Calculated results with some random noise added

formula  symmetry  system  theory  remark  result
β-Ga2O3  -  complex of fluorine at an oxygen site and fluorine on the oxygen site  approximate HSE06  -  binding energy (positive if they attract) (Fermi level at mid-gap) -0.23 eV
SiC  -  -1 state of substitutional Ge on the Si sublattice diffusing with a Si vacancy, 3C, unpaired electrons: 3  approximate r2SCAN  If the spin changes on the way, to 1 unpaired electrons, the barrier in r2SCAN could be as low as 3.52 eV; If the spin changes on the way, to 1 unpaired electrons, the barrier in HSE06 could be as low as 3.47 eV  migration enthalpy (in all three dimensions) 3.82 eV
wurtzite AlN  -  one O atom in place of a host N atom and O on the N sublattice on neighbouring sites  approximate HSE06  -  energy lowering upon pairing, O_N(+1) + O_N(+1) → O_N–O_N(+2) -0.59 eV
Si-I  -  nearest-neighbor pair of substitutional B on the Si sublattice and an Al atom occupying a Si site  approximate HSE06  -  binding energy of the complex formed via Al_Si(-1) + B_Si(-1) → Al_Si–B_Si(-2) 0.02 eV
germanium  -  V_Ge defect adjacent to substitutional P on the Ge site  approximate HSE06  -  pair binding energy at total charge -2 1.34 eV
ferroelectric orthorhombic HfO2  -  N on the O site paired with Si substituting for Hf  approximate HSE06  -  fixed-charge binding energy (q = +3) 2.13 eV
C  Fd-3m  one Al atom in place of a host C atom in the first coordination shell of N at a site normally held by C  approximate HSE06  -  binding energy with the Fermi level at the conduction band's bottom 1.03 eV
AlAs  -  La(i) carrying total charge +3, zinc-blende  approximate r2SCAN  In r2SCAN a form with the displaced host atom further from the guest, or the host further rearranged, lies up to 0.2 eV below the lowest compact form  migration barrier (in all three dimensions) 0.42 eV